Calculated results with some random noise added

Q: What does approximate DFT-HSE06 give for B on Si's site next to B on Si's site in alpha-quartz SiO2 (space group P3221) (remark: the host may rearrange around B_Si–B_Si(0))?
A: The E(0/-) - E_VBM is 3.18 eV.